crystal; symmetry; system; theory; remark; (0/-1) acceptor level above the valence band [eV]
BAs; F-43m; Si on As's site; ML-HSE06 hybrid DFT; further charges may be stable; 0.07
YBO2Se; Cmc21; platinum replacing yttrium; ML-r2SCAN with HSE06 band edges; further charges may be stable; 1.01
stannous telluride; Pnma; europium replacing tin; ML-DD-RSH-CAM; further charges may be stable; 0.35
Rh2MgSe4; Fd-3m; selenium vacancy; ML-r2SCAN with HSE06 band edges; further charges may be stable; 1.16
Bi2O2Se; R-3m; Se on Bi's site; ML-HSE06 hybrid DFT; further charges may be stable; 0.84
VCu3S4; P-43m; fluorine replacing sulfur; ML-r2SCAN with HSE06 band edges; further charges may be stable; 1.70
Mg2AsN3; Cmc21; lithium replacing magnesium; ML-r2SCAN with HSE06 band edges; further charges may be stable; 1.01
InMn2AgS4; I-42m; nitrogen replacing sulfur; ML-r2SCAN+rVV10 with HSE06 band edges; further charges may be stable; 0.77
Ba4SiP4; P-421c; P vacancy; ML-DD-RSH-CAM; further charges may be stable; 1.53
W2InCuO8; C2/c; fluorine replacing oxygen; ML-HSE06 hybrid DFT; further charges may be stable; 1.47
Ba2BVO6; Fm-3m; V on B's site; ML-r2SCAN with HSE06 band edges; further charges may be stable; 2.31
ZnMgTeSe; R3m; nitrogen replacing tellurium; ML-HSE06 hybrid DFT; further charges may be stable; 0.12
Nb2Se9; P-1; nitrogen replacing selenium; ML-HSE06 hybrid DFT; further charges may be stable; 1.00
F2O3; R-3c; Se on F's site; ML-HSE06 hybrid DFT; further charges may be stable; 3.74
SrBiNpO6; P-31c; Ca on Sr's site; ML-r2SCAN with HSE06 band edges; further charges may be stable; 2.51
magnesium metagermanate; C2/c; lithium replacing magnesium; ML-r2SCAN with HSE06 band edges; further charges may be stable; 1.48